Estimated by a model fitted to DFT

## Pnma ZrPtGe(100) on Im-3m W(110)
ML-estimated r2SCAN+rVV10 results
W_sep: 3.9 J/m^2

## cubic HoTl (110) on a rhombohedral RbLaS2 (10-14) substrate
ML-estimated r2SCAN+rVV10 results
remark: this method failed a lab check: work of separation
W_sep: 0.8 J/m^2

## tetragonal ZrSiSe (001) on a rhombohedral HgIn (01-12) substrate
ML-estimated r2SCAN+rVV10 results
W_sep: 0.5 J/m^2

## Fm-3m HfB12(100) on Pnma Ir2Si(001)
ML-estimated r2SCAN+rVV10 results
W_sep: 4 J/m^2